Machine-learning estimates, not calculations

Crystal	Theory	Remark	Ideal work of separation (W_sep) [J m-2]
Sn(100)/corundum-type Al2O3(11−20) interface	surrogate r2SCAN+rVV10	this method failed a lab check: a work of adhesion's change between two substrates	0.57